Estimates for ideal, clean interfaces

Calculations on cubic AuZn(100) on a cubic BP(110) substrate with surrogate r²SCAN+rVV10 (remark: this method failed a lab check: work of separation) yield an interfacial work of separation of 2.1 J/m2.

With surrogate r²SCAN+rVV10, we obtain for hexagonal LiPd(10-11) on a rhombohedral B13C2(0001) substrate an interfacial work of separation of 3.5 J/m2.

With surrogate r²SCAN+rVV10, we obtain for orthorhombic PtGe(001) on a bcc Cr(100) substrate an interfacial work of separation of 3.1 J/m2.

Calculations on hexagonal NbAu2(11-20) on an orthorhombic SrHfO3(010) substrate with surrogate r²SCAN+rVV10 (remark: this method failed a lab check: work of separation) yield an interfacial work of separation of 1.9 J/m2.

Calculations on hexagonal Nb2AlC(0001) on an orthorhombic HfTe5(021) substrate with surrogate r²SCAN+rVV10 yield an interfacial work of separation of 2.7 J/m2.

With surrogate r²SCAN+rVV10, we obtain for cubic Ca(110) on a tetragonal TaMoN(001) substrate an interfacial work of separation of 1.1 J/m2.

With surrogate r²SCAN+rVV10, we obtain for B2 TiRe(111) on a D03 LaMg3(111) substrate an interfacial work of separation of 3.3 J/m2.

With surrogate r²SCAN+rVV10, we obtain for rhombohedral Y2C(0001) on a cubic Sc3InN(100) substrate an interfacial work of separation of 2 J/m2.

With surrogate r²SCAN+rVV10, we obtain for Fm-3m Cu(110) on Ama2 Sr2SnS4(100) (remark: this method failed a lab check: work of separation) an interfacial work of separation of 1 J/m2.

With surrogate r²SCAN+rVV10, we obtain for cubic LaZn(110) on an orthorhombic BaZnOS(110) substrate (remark: this method failed a lab check: work of separation) an interfacial work of separation of 2.4 J/m2.

Calculations on fcc Ac(110) on a cubic Ca(100) substrate with surrogate r²SCAN+rVV10 yield an interfacial work of separation of 1.2 J/m2.

With surrogate r²SCAN+rVV10, we obtain for Fdd2 Sr3As4(010) on R-3m CuGaO2(01-12) an interfacial work of separation of 0.8 J/m2.

Calculations on cubic Pd3Sn(111) on a rhombohedral CaPdF6(11-20) substrate with surrogate r²SCAN+rVV10 (remark: this method failed a lab check: work of separation) yield an interfacial work of separation of 1.1 J/m2.

With surrogate r²SCAN+rVV10, we obtain for β-YSF(0001) on a cubic Ge(111) substrate an interfacial work of separation of 0.7 J/m2.

Calculations on Fm-3m ScSe(100) on F-43m GaAs(100) with surrogate r²SCAN+rVV10 (remark: this method failed a lab check: work of separation) yield an interfacial work of separation of 1.2 J/m2.

Calculations on tetragonal TiAlN2(110) [rock salt (100)] on a hexagonal Ru(10-11) substrate with surrogate r²SCAN+rVV10 yield an interfacial work of separation of 3.2 J/m2.

Calculations on P4/ncc Sr3SiO5(101) on R-3m Ge4As2Te7(0001) with surrogate r²SCAN+rVV10 yield an interfacial work of separation of 0.6 J/m2.

Calculations on Ta2Si(112) (CuAl2 type) with a NiAl(110) overlayer with surrogate r²SCAN+rVV10 (remark: this method has passed no lab check, and failed one on pairs that react) yield an interfacial work of separation of 3.3 J/m2.

With surrogate r²SCAN+rVV10, we obtain for cubic HfC(100) on an orthorhombic Li2PdO2(001) substrate (remark: this method failed a lab check: work of separation) an interfacial work of separation of 1.2 J/m2.

With surrogate r²SCAN+rVV10, we obtain for hexagonal SrAgP(0001) on a trigonal CaCd2P2(0001) substrate an interfacial work of separation of 1.3 J/m2.

With surrogate r²SCAN+rVV10, we obtain for cubic InAs(111)A on a rhombohedral GeSb2Te4(0001) substrate an interfacial work of separation of 0.4 J/m2.

With surrogate r²SCAN+rVV10, we obtain for C40 NbGe2(10-10) on a cubic Rb2PtCl6(110) substrate (remark: this method failed a lab check: work of separation) an interfacial work of separation of 1.5 J/m2.

With surrogate r²SCAN+rVV10, we obtain for cubic Sr3SnO(100) on a cubic FeNi3(100) substrate an interfacial work of separation of 2.5 J/m2.

Calculations on cubic AlP(110) on a monoclinic Cu2GeSe3(010) substrate with surrogate r²SCAN+rVV10 yield an interfacial work of separation of 1.8 J/m2.

With surrogate r²SCAN+rVV10, we obtain for orthorhombic K2PtS2(011) on a wurtz-stannite Cu2ZnSiS4(010) substrate an interfacial work of separation of 0.5 J/m2.

With surrogate r²SCAN+rVV10, we obtain for cubic FeRh(100) on a fcc Pt(111) substrate an interfacial work of separation of 5.6 J/m2.

Calculations on A15 Nb3Au(100) on a tetragonal Ta5Ge3(110) substrate with surrogate r²SCAN+rVV10 yield an interfacial work of separation of 4.2 J/m2.

Calculations on P63/mmc PtSb(10-10) on P63/mmc InGaO3(0001) with surrogate r²SCAN+rVV10 (remark: this method failed a lab check: work of separation) yield an interfacial work of separation of 0.8 J/m2.

With surrogate r²SCAN+rVV10, we obtain for cubic YZn(111) on a cubic LaP(100) substrate (remark: this method failed a lab check: work of separation) an interfacial work of separation of 1.7 J/m2.

With surrogate r²SCAN+rVV10, we obtain for tetragonal Ta2Se(001) on a cubic TaN(100) substrate an interfacial work of separation of 1 J/m2.

Calculations on RuAl(110) on Al-ended Ta2AlC(0001) (211 MAX structure) with surrogate r²SCAN+rVV10 (remark: this method has passed no lab check, and failed one on pairs that react) yield an interfacial work of separation of 4.2 J/m2.

Calculations on trigonal Sm2O2S(01-11) on a cubic BaO(100) substrate with surrogate r²SCAN+rVV10 yield an interfacial work of separation of 0.9 J/m2.